Estimated by a model fitted to DFT

compound	symmetry	case	theory	result
zinc-blende GaAs	-	complex of substitutional C on the Ga sublattice and an extra, interstitial Co atom	ML-predicted HSE06	fixed-charge binding energy for C_Ga(+1) + Co_i(+1) → C_Ga–Co_i(+2) -0.14 eV
polar orthorhombic HfO2	-	complex of Nb replacing a Hf atom and Si replacing a Hf atom	ML-HSE06	binding energy associated with Nb_Hf(-1) + Si_Hf(-2) → Nb_Hf–Si_Hf(-3) -0.12 eV
zinc-blende ZnS	F-43m	Be on the Zn site next to Si on the Zn site	estimated HSE06	binding energy (attraction positive) for Be_Zn(0) + Si_Zn(0) → Be_Zn–Si_Zn(0) 0.27 eV
BN	F-43m	Al on B's site next to O on N's site	surrogate HSE06	binding energy (positive if they attract) (Fermi level at the conduction band's bottom) 1.54 eV
4H-SiC	-	P on C's site next to Zn on Si's site	ML-predicted HSE06	binding energy of the complex formed via P_C(+1) + Zn_Si(-2) → P_C–Zn_Si(-1) 1.32 eV
monoclinic ZrO2	P21/c	1NN complex of the Cu interstitial with Ge occupying one Zr site	ML-estimated HSE06	energy lowering upon pairing, Ge_Zr(0) + Cu_i(+2) → Ge_Zr–Cu_i(+2) 0.63 eV
bixbyite In2O3	-	one B atom in place of a host In atom as a nearest neighbour of the Be_In substitutional defect	ML-HSE06	neutral binding energy 0.43 eV
zircon, ZrSiO4	-	complex of one As atom in place of a host O atom and one Y atom in place of a host Zr atom at nearest-neighbour separation	estimated HSE06	binding energy associated with As_O(+1) + Y_Zr(-1) → As_O–Y_Zr(0) 0.52 eV
wurtzite GaN	-	Mn on Ga's site next to N on Ga's site	surrogate HSE06	binding energy for E_F pinned at the valence band's top -0.48 eV
rhombohedral perovskite LaAlO3	-	vacancy on the La sublattice immediately neighbouring the W-on-La substitution	surrogate HSE06	charge-neutral pair binding energy 9.34 eV
zinc-blende ZnTe	-	interstitial H atom paired with one O atom in place of a host Te atom at nearest-neighbour distance	estimated HSE06	binding energy of the pair in charge state +1 0.9 eV
HfZrO4	Pc	interstitial H atom next to P on the Zr sublattice, an ordered alloy	surrogate HSE06	binding energy (positive if they attract) (Fermi level at the host's own trapped hole's level) 0.36 eV